# Values estimated by a neural network for known or invented materials

the Sr3K4IBr9 (10-1) surface (P-1) was studied in ML-r2SCAN, where its ionization energy equals 6.3 eV.
Within ML-r2SCAN, a dilute Pt impurity in vanadium (Pm-3n) is found to have a solution energy relative to the elemental solute of -2.3 eV.
Within ML-r²SCAN with HSE06 band edges, the zirconium diboride–germanium(001) interface (remark: this method failed a lab check) is found to have a Φ_Bn of 0.5 eV.
Within ML-r2SCAN, Sr3Rh3Fe2 (Cmcm) is found to have a plasma energy ħω_p of 2.0 eV.
Within ML-r²SCAN+D3, a-Ge-Se-Si (44 at.% Se and 5 at.% Si, balance Ge) (remark: a learned potential made the glass) is found to have an estimated energy gap excluding band tails of 1.4 eV.
Within ML-r²SCAN+D3, amorphous Sn21Sb31Te48 (remark: a learned potential made the glass) is found to have a per-atom formation energy of -0.1 eV per atom.
Ti dissolved in Co (hcp) at 850 K was studied in ML-r2SCAN, where its Gibbs energy of GB segregation equals -0.3 eV.
Ba3Zn2In2Ga2Ni4Au3 (P4/mmm) was studied in ML-r2SCAN, where its plasma energy ħω_p equals 3.7 eV.